- Sr₃CaZr₆Zn₅O₂₁ (#2): ML-r²SCAN longitudinal acoustic velocity 6.6 km/s
- Ti₂IrTe₆ (#12): ML-r2SCAN+rVV10 longitudinal acoustic velocity 2.8 km/s
- Ti₃Mn₃Cr₆P₉O₄₁ (#161): ML-r2SCAN+U longitudinal acoustic velocity 8.2 km/s
- Au2CoGa (P4/mmm): ML-r²SCAN longitudinal acoustic velocity 3.8 km/s
- HfPd₄In (#12): ML-r²SCAN longitudinal acoustic velocity 4.2 km/s
- Ho₄Nb₈NiMo₄ (#149): ML-r²SCAN longitudinal acoustic velocity 4.5 km/s
- MnCd₅ (#140): ML-r²SCAN longitudinal acoustic velocity 3.3 km/s
- YNiGa₂Hf₂ (#63): ML-r²SCAN longitudinal acoustic velocity 4.6 km/s
- Ti₆CMn₂ (#225): ML-r²SCAN longitudinal acoustic velocity 6.2 km/s
- Tl₂CuVSe₄ (#70): ML-r2SCAN+rVV10 longitudinal acoustic velocity 2.4 km/s
- Ba2CaZn4Ni2 (P1): ML-r²SCAN longitudinal acoustic velocity 3.3 km/s
- Al₂CuSiTe₄Pt₂ (#14): ML-r²SCAN longitudinal acoustic velocity 3.9 km/s
- EuPd2Ge2 (I4/mmm): ML-r²SCAN longitudinal acoustic velocity 4.1 km/s
- Hf₈C₂N₃ (#12): ML-r²SCAN longitudinal acoustic velocity 5.1 km/s
- Y3Rh2ZnIn3 (P4mm): ML-r²SCAN longitudinal acoustic velocity 4.2 km/s
- Ag₂Y₂Co (#12): ML-r²SCAN longitudinal acoustic velocity 3.8 km/s
- CaCo₁₂Cu₆ (#166): ML-r²SCAN longitudinal acoustic velocity 5.4 km/s
- Hf₂Ir₃Ag₃ (#71): ML-r²SCAN longitudinal acoustic velocity 4.2 km/s
- NiRuRh (#20): ML-r²SCAN longitudinal acoustic velocity 6.2 km/s
- HfTi3Si6Rh7 (R3m): ML-r²SCAN longitudinal acoustic velocity 6.3 km/s
- CaZnGa₆ (#123): ML-r²SCAN longitudinal acoustic velocity 4.0 km/s
- NpSiS (#129): ML-r²SCAN longitudinal acoustic velocity 4.6 km/s
- VSe4 (P4/ncc): ML-r2SCAN+rVV10 longitudinal acoustic velocity 3.6 km/s
- Nb₂FeIrN (#25): ML-r²SCAN longitudinal acoustic velocity 5.9 km/s
- BaZrScAg₃ (#157): ML-r²SCAN longitudinal acoustic velocity 3.5 km/s
- Y₃Ru₂IrIn₃ (#189): ML-r²SCAN longitudinal acoustic velocity 4.2 km/s
- Y₃Pt₂AuGa₃ (#189): ML-r²SCAN longitudinal acoustic velocity 4.2 km/s
- Ca2MgCu4Ge3 (P-4m2): ML-r²SCAN longitudinal acoustic velocity 4.9 km/s
- ZnAcGaO₄ (#160): ML-r²SCAN longitudinal acoustic velocity 5.4 km/s
- CaY₃Ir (#11): ML-r²SCAN longitudinal acoustic velocity 3.6 km/s
- Ba₃ZnO (#221): ML-r2SCAN+rVV10 longitudinal acoustic velocity 3.2 km/s
- Y5IrRh2 (Pbam): ML-r²SCAN longitudinal acoustic velocity 3.9 km/s